Surrogate-model predictions

[surrogate r2SCAN+rVV10] fcc Pb(100) deposited on α-CdP2(010) (remark: this method failed a lab check: work of separation): work of separation = 0.65 J/m²
[surrogate r2SCAN+rVV10] Pmmn RuB2(100) on Im-3m Cr(100): work of separation = 4.31 J/m²
[surrogate r2SCAN+rVV10] Cu3Au(111) in contact with Sr-terminated SrZrO3(010) (remark: this method failed a lab check: a work of adhesion's change between two substrates): work of separation = 0.95 J/m²
[surrogate r2SCAN+rVV10] P-3m1 PtS2(0001) on I41/amd NbBO4(100): work of separation = 0.26 J/m²
[surrogate r2SCAN+rVV10] cubic LaNi2(100) deposited on cubic Si(100) (remark: this method failed a lab check: work of separation): work of separation = 3.08 J/m²
[surrogate r2SCAN+rVV10] tetragonal BiOBr(001) deposited on cubic SrO(100): work of separation = 0.35 J/m²
[surrogate r2SCAN+rVV10] rock-salt LiF(100) deposited on cubic RuGe(100): work of separation = 0.41 J/m²
[surrogate r2SCAN+rVV10] Im-3m Li(110) on P-3m1 SrMg2As2(0001) (remark: this method failed a lab check: work of separation): work of separation = 0.92 J/m²
[surrogate r2SCAN+rVV10] orthorhombic Pd7Se4(010) deposited on orthorhombic IrGe(011): work of separation = 2.29 J/m²
[surrogate r2SCAN+rVV10] cubic Co2MnGa(110) deposited on trigonal SiO2(01-11) (remark: this method failed a lab check: work of separation): work of separation = 1.71 J/m²
[surrogate r2SCAN+rVV10] Cu3Au(111) in contact with YAlO3(100) (remark: this method failed a lab check: a work of adhesion's change between two substrates): work of separation = 1.02 J/m²
[surrogate r2SCAN+rVV10] fcc Rh(110) deposited on rhombohedral Ni3C(01-12): work of separation = 4.28 J/m²